Predictions of a model fitted to DFT for real and hypothetical materials.

formula  symmetry  method  shear modulus [GPa]
monoclinic Sc₅Fe₆P₅S₁₀  C2/m  ML-r2SCAN  65
Ca2Pt4Zn3In  P-4m2  ML-PBEsol  27.0
tetragonal AcSc₆Pd₂O₅  I4₁/a  ML-r2SCAN  51
monoclinic N₁₀H₂₂MgO₂  C2/c  ML-r2SCAN+rVV10  7.7
tetragonal Fe₂CoPd₉  P4/mmm  ML-r2SCAN  68
monoclinic Pr₂Co₅C₄  C2/m  ML-r2SCAN  74
hexagonal Sr₂Ta₄Cu₂Bi₉Ir₃  P6̄m2  ML-r2SCAN  29.6
CsZr2Cl9  P2/c  ML-r2SCAN+rVV10  7.7